# Learned estimates of DFT results for possibly hypothetical materials

[ML-r²SCAN] Y2ZnSe4 spinel (1 0 0): ionization energy = 5.70 eV
[ML-r²SCAN] Hf3Mg3UN8 (2 0 1) (P222_1): ionization energy = 4.07 eV
[ML-r²SCAN] Cu4HfTi3Si4O20 (1 -1 0) (P-1): ionization energy = 6.84 eV
[ML-r²SCAN+D4] Bi2AsPS6 (0 1 0) (Cmm2): ionization energy = 6.02 eV
[ML-r²SCAN] Cs2KLiHfO4 (0 1 0) (P-1): ionization energy = 3.42 eV
[ML-r²SCAN] HoBiS3 (1 2 0) (Pnma) (remark: 4f levels left out): ionization energy = 5.75 eV
[ML-r²SCAN+rVV10] MgBeSiO4 (0 1 1) (Cmcm): ionization energy = 6.99 eV
[ML-r²SCAN+rVV10] Bi2Se2S (1 0 0) (C2/m): ionization energy = 5.57 eV
[ML-r²SCAN+rVV10] As2TeO2 (0001) (R-3m): ionization energy = 5.17 eV
[ML-r²SCAN+U] Pb2MgSO6 (C2/m), (310) surface: ionization energy = 6.29 eV
[ML-r²SCAN] Ta2SbS10 (1 0 1) (P2_12_12): ionization energy = 5.32 eV
[ML-r²SCAN+U] Rb2KPuO5 (0 1 1) (Immm): ionization energy = 3.97 eV
[ML-r²SCAN+rVV10] SiAsS3 (0001) (R-3): ionization energy = 5.95 eV
[ML-r²SCAN] Ba3AsI3 (1 1 0) (I4_132): ionization energy = 4.08 eV
[ML-r²SCAN] BaCdO2 (P4/mmm), (110) surface: ionization energy = 3.77 eV
[ML-r²SCAN] NaYSe2 (10-14) (R-3m): ionization energy = 5.26 eV
[ML-r²SCAN] Ag2MgSnSeS3 (0 1 0) (Pc): ionization energy = 6.00 eV
[ML-r²SCAN+rVV10] GeIrSe2Br (R-3m), (0001) surface: ionization energy = 5.83 eV
[ML-r²SCAN] PdBa3S4 (1 2 1) (P4_2/m): ionization energy = 4.09 eV
[ML-r²SCAN] NaAlTe2 (1 0 0) (Fd-3m): ionization energy = 5.10 eV
[ML-r²SCAN] SmWN3 (11-20) (R3c) (remark: 4f levels left out): ionization energy = 5.64 eV
[ML-r²SCAN] AlCrO3 (R-3), (0001) surface: ionization energy = 5.04 eV
[ML-r²SCAN] SrYZnTaO6 (1 0 0) (Pmn2_1): ionization energy = 5.91 eV
[ML-r²SCAN] Ca2CdAs2 (0 1 0) (Ibam): ionization energy = 3.66 eV
[ML-r²SCAN+U] Cs4Rb2Zn6Si6S14O7 (P63/mcm), (10-10) surface: ionization energy = 4.93 eV
[ML-r²SCAN] BaAg2SiSe4 (I-42m), (102) surface: ionization energy = 4.73 eV
[ML-r²SCAN+rVV10] K2MgTe2 (Ibam), (010) surface: ionization energy = 4.25 eV
[ML-r²SCAN] LaO2 (1 1 0) (C2/c): ionization energy = 4.41 eV
[ML-r²SCAN] SnIF (Pna21), (010) surface: ionization energy = 6.29 eV
[ML-r²SCAN+rVV10] Sn2SiSe6 (1 0 -2) (P2_1): ionization energy = 5.82 eV
[ML-r²SCAN+rVV10] SiAs4S4 (1 0 2) (I-4): ionization energy = 5.52 eV
[ML-PBEsol] Nd4Ge3S12 (11-20) (R3c) (remark: 4f levels left out): ionization energy = 5.94 eV